Machine-learning estimates, not calculations

film of VB(010) [Cmcm] on CoSn(10-10) [P6/mmm] / ML-estimated r²SCAN+rVV10 / work of separation 3.76 J/m²
P-62m TaN(11-20) on Pnma SrCaSi(100) / ML-estimated r²SCAN+rVV10 (remark: this method failed a lab check: work of separation) / work of separation 1.52 J/m²
film of Cu(100) [Fm-3m] on TiGe2(111) [Fddd] / ML-estimated r²SCAN+rVV10 / work of separation 2.56 J/m²
film of BaSnO3(110) [Pm-3m] on MgWO4(110) [P2/c] / ML-estimated r²SCAN+rVV10 / work of separation 1.41 J/m²
film of Pd2Si(11-21) [P-62m] on IrGe(011) [Pnma] / ML-estimated r²SCAN+rVV10 / work of separation 2.71 J/m²
film of Ti2GaN(0001) [P63/mmc] on MgAu(111) [Pm-3m] / ML-estimated r²SCAN+rVV10 / work of separation 3.37 J/m²
P3m1 CuScS2(11-20) on Fmmm Cs2P3(111) / ML-estimated r²SCAN+rVV10 / work of separation 0.54 J/m²
film of Pd2Ge(10-10) [P-62m] on W(110) [Pm-3n] / ML-estimated r²SCAN+rVV10 / work of separation 4.23 J/m²